## ordered In0.9375Al0.0625N (P3m1)
ML-r2SCAN+rVV10 results
volume per atom: 15.0 Å3/atom